Estimates for ideal, clean interfaces

Within ML-estimated r²SCAN+rVV10, Pnnm PtGe2(110) on P63/m Ti3Se4(10-10) is found to have a work of separation of 1.36 J/m².
Cmcm BaZnOS(010) on C2/m Gd3BiO3(100) was studied in ML-estimated r²SCAN+rVV10, where its work of separation equals 1.07 J/m².